Approximate values from a learned model:

When a N atom occupying a S lattice site (NS) in Cu2Mg9S10 [P-3m1] (in the growth that favours it most) is calculated with ML-r2SCAN+rVV10 with HSE06 band edges (remark: further charges may be stable), the midgap formation energy is 1.94 eV.